Estimated by a model fitted to DFT

YF3 (Pnma), Sn migration by the interstitial mechanism, orthorhombic, charge +2 by ML-DFT-r2SCAN -> migration barrier 1.45 eV
β-Si3N4 (P63/m, no. 176), nearest-neighbor As_Si–Sc_Si pair by ML-DFT-HSE06 -> association energy (As_Si[-1] + Sc_Si[-1] ⇌ (As_Si-Sc_Si)[-2], positive = bound) -0.25 eV
zinc-blende ZnSe (F-43m), vacancy of Se next to interstitial Co by surrogate DFT-HSE06 (remark: shallow levels aren't counted) -> (+1/+3) defect level below the bottom of the conduction band 1.69 eV
InGaZnO4 (P2/m, no. 10), nearest-neighbor Ba_Zn–N_O pair, compositionally ordered alloy by estimated DFT-HSE06 -> association energy (Ba_Zn[0] + N_O[+2] ⇌ (Ba_Zn-N_O)[+2], positive = bound) 0.68 eV
zinc-blende GaAs, nearest-neighbor C_As–Ga_As pair by estimated DFT-HSE06 (remark: shallow levels aren't counted) -> (-3/-2) defect level above the top of the valence band 1.07 eV
wurtzite GaN (P63mc), As on N's site next to Nb on Ga's site by ML-estimated DFT-HSE06 (remark: shallow levels aren't counted) -> (0/+1) defect level above the top of the valence band 2.59 eV
sapphire (Al2O3), nearest-neighbor Fe_Al–P_Al pair by surrogate DFT-HSE06 -> association energy (Fermi level at the valence band maximum, positive = bound) -1.23 eV
SiC (F-43m), W migration by the vacancy mechanism, 3C, on Si's site, paired with a vacancy of Si, charge 0 by ML-DFT-HSE06 -> migration barrier 5.39 eV
diamond-cubic C (Fd-3m, no. 227), diffusion of carbon-site zirconium via carbon vacancies, net charge 0 by estimated DFT-r2SCAN -> migration barrier 9.48 eV
rock-salt MgO, nearest-neighbor Sb_Mg–Va_Mg pair by estimated DFT-HSE06 -> association energy (Sb_Mg[-1] + Va_Mg[-2] ⇌ (Sb_Mg-Va_Mg)[-3], positive = bound) -0.4 eV
zinc-blende InP (F-43m, no. 216), nearest-neighbor Re_In–Zn_In pair by ML-DFT-HSE06 -> association energy (Fermi level at the valence band maximum, positive = bound) 0.56 eV
anatase TiO2, nearest-neighbor Va_O–Cl_i pair by ML-DFT-HSE06 -> association energy (neutral pair from neutral constituents, positive = bound) 1.31 eV
monoclinic Ga2O3, nearest-neighbor Co_i–O_i pair by ML-estimated DFT-HSE06 (remark: shallow levels aren't counted) -> (+2/+3) defect level above the top of the valence band 0.6 eV
ZnTe (F-43m), Fe migration by the interstitial mechanism, zinc-blende, charge 0 by ML-estimated DFT-r2SCAN -> migration barrier 0.55 eV
rutile GeO2 (P42/mnm, no. 136), nearest-neighbor Ga_Ge–Mo_Ge pair by estimated DFT-HSE06 (remark: shallow levels aren't counted) -> (-1/0) defect level above the top of the valence band 3.45 eV
diamond-cubic Ge, nearest-neighbor As_Ge–Zn_Ge pair by estimated DFT-HSE06 -> association energy (neutral pair from neutral constituents, positive = bound) 1.62 eV
cubic Y2O3, nearest-neighbor Ca_Y–Zn_Y pair by ML-estimated DFT-HSE06 -> association energy (Ca_Y[-1] + Zn_Y[-3] ⇌ (Ca_Y-Zn_Y)[-4], positive = bound) -0.62 eV
wurtzite AlN (P63mc, no. 186), nearest-neighbor As_N–Mn_Al pair by estimated DFT-HSE06 -> association energy (neutral pair from neutral constituents, positive = bound) 1.03 eV
α-quartz SiO2, nearest-neighbor Ge_Si–Na_Si pair by ML-predicted DFT-HSE06 (remark: shallow levels aren't counted) -> (0/+1) defect level above the top of the valence band 1.46 eV
zinc-blende GaP, nearest-neighbor Be_Ga–Va_P pair by ML-predicted DFT-HSE06 -> association energy (Be_Ga[-1] + Va_P[0] ⇌ (Be_Ga-Va_P)[-1], positive = bound) 0.47 eV
Sc2O3 (Ia-3), Mn migration by the vacancy mechanism, bixbyite, on Sc's site, paired with a vacancy of Sc, charge -1 by ML-predicted DFT-r2SCAN -> migration barrier 2.77 eV
rhombohedral LaAlO3 (R-3c, no. 167), nearest-neighbor Nb_La–Va_La pair by estimated DFT-HSE06 -> association energy (Fermi level at the valence band maximum, positive = bound) 0.12 eV
zinc-blende ZnS, nearest-neighbor N_S–Ni_i pair by estimated DFT-HSE06 (remark: shallow levels aren't counted) -> (0/+1) defect level above the top of the valence band 1.3 eV
wurtzite BeO (P63mc, no. 186), diffusion of interstitial antimony, triply positive by ML-estimated DFT-HSE06 -> migration barrier 2.46 eV